Rough figures, taken from calculations and perturbed at random

approximate HSE06 run on 4H-SiC (P63mc), H(i)-H(i) associate finished: complex binding energy (H(i) (q = -1) + H(i) (q = +1) -> (H(i)-H(i)) (q = 0), positive = bound) = 2.39 eV
approximate r2SCAN run on GaAs (F-43m), N(i) diffusion, zinc-blende, charge state -1 finished: energy barrier for three-dimensional migration = 1.92 eV
approximate HSE06 run on monoclinic HfO2, Y(Hf)-Si(Hf) associate finished: complex binding energy (Si(Hf) (q = 0) + Y(Hf) (q = -1) -> (Si(Hf)-Y(Hf)) (q = -1), positive = bound) = 0.43 eV
approximate r2SCAN run on AlAs (F-43m), zirconium–vacancy pair moving on the aluminum sublattice, zinc-blende, charge state -2 finished: energy barrier for three-dimensional migration = 1.84 eV
approximate HSE06 run on Si2N2O (Cmc21), F(O)-F(O) associate finished: complex binding energy (F(O) (q = -1) + F(O) (q = +1) -> (F(O)-F(O)) (q = 0), positive = bound) = 0.34 eV
approximate HSE06 run on Si-I, O(i)-V(Si) associate (remark: the host may rearrange around v_Si(-2)) finished: complex binding energy (E_F at the CBM, positive = bound) = 1.83 eV
approximate HSE06 run on ZrHfO4 (Pc), Si(Hf)-Al(Zr) associate, alloy in an ordered configuration (remark: the host may rearrange around Al_Zr–Si_Hf(+2); the host may rearrange around Al_Zr(+1)) finished: complex binding energy (Al(Zr) (q = +1) + Si(Hf) (q = +1) -> (Al(Zr)-Si(Hf)) (q = +2), positive = bound) = 0.76 eV